crystal, space group, system, functional, remark, (1+/0) thermodynamic transition level above the valence band edge [eV]
Cu3TaSe3S, No. 160, In on the S site (In_{S}), ML-HSE06 hybrid DFT, further charges may be stable, 0.81
MoN2, No. 227, interstitial H atom (H_{i}), ML-r2SCAN with HSE06 band edges, further charges may be stable, 1.12
Na3Sn2ClF6, R-3c, Mg on Na's site, ML-r2SCAN with HSE06 band edges, further charges may be stable, 3.30
SrZn2(AsO4)2, P21/c, Si on As's site, ML-HSE06 hybrid DFT, further charges may be stable, 0.48